rhombohedral Cu-Au-Al compound CuAu₄Al₂ (space group R3̄m, No. 166) by ML-r2SCAN meta-GGA => shear modulus 26.8 GPa
triclinic silver palladium platinum sulfide (Ag₂PdPt₃S₈) (space group P1̄, No. 2) by ML-r2SCAN meta-GGA => shear modulus 27.1 GPa
C10H8Dy2N4O14S (space group C2/c) by ML-r2SCAN+rVV10 => shear modulus 20.7 GPa
YHfPt4Al2 (space group P-6m2) by ML-r2SCAN meta-GGA => shear modulus 61 GPa
monoclinic HfSeS (space group P2₁/m, No. 11) by ML-r2SCAN+rVV10 => shear modulus 25.2 GPa
monoclinic Mg₂Ge₃O₈ (space group C2/m, No. 12) by ML-r2SCAN+U => shear modulus 76 GPa
tetragonal yttrium platinum arsenide (Y₅Pt₂As) (space group I4/mcm, No. 140) by ML-r2SCAN meta-GGA => shear modulus 25.1 GPa
monoclinic MgGaAlTe₂S₂ (space group C2, No. 5) by ML-r2SCAN+rVV10 => shear modulus 19.6 GPa
rhombohedral lutetium molybdenum nitride (LuMoN₃) (space group R3c, No. 161) by ML-r2SCAN meta-GGA => shear modulus 58 GPa
Cu4Te3Se (space group Pmn21) by ML-r2SCAN+rVV10 => shear modulus 10.0 GPa
Pd6SnGa (space group P4/mmm) by ML-r2SCAN meta-GGA => shear modulus 46.8 GPa
tetragonal Co-Pt-Ga compound CoPt₆Ga (space group P4/mmm, No. 123) by ML-r2SCAN meta-GGA => shear modulus 79 GPa
monoclinic rubidium bismuth oxide (RbBiO₂) (space group C2/c, No. 15) by ML-r2SCAN meta-GGA => shear modulus 15.1 GPa
Mg2AuPd3 (space group Pmm2) by ML-r2SCAN meta-GGA => shear modulus 42.1 GPa
triclinic manganese cobalt oxide (Mn₂Co₂O₇) (space group P1̄, No. 2) by ML-r2SCAN+U => shear modulus 116 GPa
monoclinic Y₆C₃S (space group P2₁/m, No. 11) by ML-r2SCAN meta-GGA => shear modulus 45.5 GPa
trigonal In-Pd-Pt-Pb compound InPd₁₂Pt₂Pb (space group P3, No. 143) by ML-r2SCAN meta-GGA => shear modulus 43.5 GPa
Mn2O2Po (space group I4/mmm) by ML-r2SCAN meta-GGA => shear modulus 30.7 GPa
Sr2Au5Ge3 (space group Ibam) by ML-r2SCAN meta-GGA => shear modulus 20.7 GPa
TaRhSi (space group Pnma) by ML-r2SCAN meta-GGA => shear modulus 132 GPa
tetragonal Mg₁₆Ru₁₅Ge₁₆As (space group I4̄2m, No. 121) by ML-r2SCAN meta-GGA => shear modulus 56 GPa
orthorhombic Li-V-Zn compound Li₃VZn₁₅ (space group Pmm2, No. 25) by ML-r2SCAN meta-GGA => shear modulus 41.1 GPa
Ag3GaY4 (space group I-42m) by ML-r2SCAN+rVV10 => shear modulus 26.1 GPa
Pd6InBi11 (space group Cm) by ML-r2SCAN meta-GGA => shear modulus 17.0 GPa